Machine-learning estimates, not calculations

| compound | method | remark | work of separation per unit area [J/m2] |
|---|---|---|---|
| Hf$_5$Te$_4$ (100)/NdPdBi (110) | surrogate r²SCAN+rVV10 | this method failed a lab check: work of separation | 1.03 |
| Sr4P2O(110)/K2PtCl4(100) interface | surrogate r²SCAN+rVV10 | - | 0.65 |
| Imm2 Cu2SnTe3(010) on Pnnm PtGe2(101) | surrogate r²SCAN+rVV10 | - | 0.92 |
| I4/mcm Hf2Ge(101) on Fm-3m Yb(111) | surrogate r²SCAN+rVV10 | - | 2.06 |